Output of a DFT surrogate for known or invented materials.

Hf4U9CdN18 (hafnium uranium cadmium nitride) (Pmma, orthorhombic) by ML-r2SCAN → resistivity at 300 K 112 μΩ cm